{"formula": "glassy Nb71Ge12S17", "xc": "ML-r2SCAN+rVV10", "remark": "a learned potential made the glass", "Young modulus [GPa]": 145}
{"formula": "LaSc0.25In0.75O3/Ba0.5Pb0.5TiO3 heterojunction on PbSn0.5Ti0.5O3(001)", "xc": "an ML model of a dielectric-dependent hybrid with spin–orbit coupling", "remark": "this method failed a lab check", "conduction band lineup (Ba0.5Pb0.5TiO3 measured from LaSc0.25In0.75O3) [eV]": -2.31}
{"formula": "orthorhombic La6B3TeRu4Au2", "sg": "Cmmm", "xc": "ML-DFT-r2SCAN", "B_0 [GPa]": 86}
{"formula": "tetragonal In (indium metal)", "sg": "I4/mmm", "case": "single germanium impurity atom", "xc": "ML-DFT-r2SCAN", "solution enthalpy referenced to the pure solute element [eV]": 0.75}
{"formula": "monoclinic NiAl2O4 (nickel(II) aluminate)", "sg": "Cm", "xc": "ML-r2SCAN+U", "effective mass of electrons [m_e]": 11.6}
{"formula": "amorphous Se76Zn24 oxide", "xc": "ML-DFT-r2SCAN", "remark": "a learned potential made the glass", "ε_s": 9.4}
{"formula": "Sn(100)–MgO(001) interface", "xc": "ML-r2SCAN+rVV10 with HSE06 band edges", "electron barrier height [eV]": 3.94}
{"formula": "Ag(001)–ZnTiO3(10−14) interface", "xc": "ML-r2SCAN+rVV10", "remark": "this method failed a lab check", "W_sep [J m⁻²]": 0.81}
{"formula": "monoclinic Tl4SiSe4", "sg": "C2/c", "xc": "ML-DFT-r2SCAN", "r2SCAN high-frequency relative permittivity": 8.6}
{"formula": "cubic Mg5Al6Pt3O20", "sg": "Pm-3m", "xc": "ML-r2SCAN+U and HSE06", "electronic contribution to the dielectric constant": 3.55}
{"formula": "amorphous Al68Zr22Hf10 oxide", "xc": "ML-DFT-r2SCAN", "remark": "a learned potential made the glass", "ε_s": 12.9}
{"formula": "trigonal NbV7S14", "sg": "P-3", "case": "(0001) face", "xc": "ML-DFT-r2SCAN", "vacuum work function [eV]": 4.75}